At the ML-r2SCAN+rVV10 level, a (231)-oriented surface of Bi4 Ti1 [Ibam] shows a work function Φ of 4.06 eV.
According to ML-r2SCAN, a (01-15)-oriented surface of As2 Ca1 Zr1 [R3m] has a work function Φ of 3.84 eV.
According to ML-r2SCAN+rVV10, a (11-1)-oriented surface of O4 Ra1 [C2/c] has a work function Φ of 4.59 eV.
According to ML-PBEsol, a (110)-oriented surface of In8 O8 Pb1 [Fm-3m] has a work function Φ of 4.40 eV.